Si0.75Ge0.125Sn0.125/Zn0.625Cd0.375S0.375Se0.625 on Si0.65625Ge0.34375(001) | ML-HSE06 with spin–orbit coupling (remark: this method failed a lab check) | hole barrier from the first layer into the second: 1.18 eV